Values estimated by a neural network for possibly hypothetical materials:

crystal, symmetry, system, theory, ionization potential [eV]
AuAlS2, P-4m2, "(001) face, from the bulk band edges", ML-HSE06 hybrid DFT, 5.47